Machine-learning estimates, not calculations

| Formula | Space group | Case | Method | Remark | Result |
|---|---|---|---|---|---|
| zinc-blende InP | F-43m | Li on In's site next to interstitial In | ML-predicted HSE06 | - | binding energy of the complex for neutral defects (energy released on pairing) 3.99 eV |
| CdTe | - | Si hopping between interstitial positions, doubly positive | surrogate r2SCAN | - | migration barrier 0.67 eV |
| HfO2 | P21/c | As migration by the interstitial mechanism, monoclinic, charge +5 | ML-predicted r2SCAN | - | migration barrier 2.84 eV |
| beta-Si3N4 | P63/m | Sb on Si's site next to Sn on Si's site | ML-HSE06 | - | binding energy of the complex for n-type limit, E_F = E_c (energy released on pairing) -1.18 eV |
| wurtzite GaN | P63mc | Hf on Ga's site next to interstitial Be | ML-estimated HSE06 | - | binding energy of the complex for E_F = E_v + E_g/2 (energy released on pairing) -0.89 eV |
| alpha-quartz SiO2 | P3221 | vacancy of O next to interstitial Li | ML-HSE06 | - | binding energy of the complex for V_O (q = 0) + Li_i (q = +1) -> (V_O-Li_i) (q = +1) (energy released on pairing) -0.11 eV |
| Ge | - | F_Ge–Li_i pair | ML-HSE06 | shallow levels aren't counted | charge-state transition level (0/−1) referenced to the VBM 0.71 eV |
| cubic diamond (C) | - | Sr_C–Cr_i pair | estimated HSE06 | shallow levels aren't counted | charge-state transition level (+1/0) referenced to the VBM 2.21 eV |
| bixbyite Y2O3 | - | vanadium hopping between interstitial positions, net charge 0 | ML-estimated r2SCAN | - | migration barrier 1.65 eV |
| 2H-WSe2 | P63/mmc | Ca on W's site next to Cl on Se's site | estimated HSE06 | shallow levels aren't counted | charge-state transition level (0/−1) referenced to the VBM 0.37 eV |
| HfZrO4 | Pc | Si_Zr–Fe_i pair, modeled as an ordered alloy | surrogate HSE06 | shallow levels aren't counted | charge-state transition level (+4/+3) referenced to the VBM 0.96 eV |
| CuAu-I ordered InGaAs2 | P-4m2 | Ga on In's site next to P on Ga's site, an ordered alloy | estimated HSE06 | shallow levels aren't counted | charge-state transition level (+1/0) under the CBM 0.15 eV |
| 4H-SiC | - | B_Si–F_i pair | ML-predicted HSE06 | - | binding energy of the complex for B_Si (q = -1) + F_i (q = +1) -> (B_Si-F_i) (q = 0) (energy released on pairing) 1.92 eV |
| θ-Al2O3 | C2/m | Ge on Al's site next to interstitial Cr | surrogate HSE06 | shallow levels aren't counted | charge-state transition level (+3/+2) referenced to the VBM 1.97 eV |
| Cu2O | Pn-3m | Be_Cu–V_O pair | surrogate HSE06 | - | binding energy of the complex for Be_Cu (q = 0) + V_O (q = 0) -> (Be_Cu-V_O) (q = 0) (energy released on pairing) 0.18 eV |
| MgO | Fm-3m | F on O's site next to a vacancy of Mg | ML-HSE06 | shallow levels aren't counted | charge-state transition level (0/−1) referenced to the VBM 0.72 eV |